Machine-learning estimates, not calculations

Formula; Symmetry; Case; Theory; Remark; Transition level above valence band (0/-1) [eV]
α-quartz SiO2; P3221; O at an interstitial site and an extra K atom between lattice sites on neighbouring sites; ML-predicted HSE06; shallow levels aren't counted; 3.25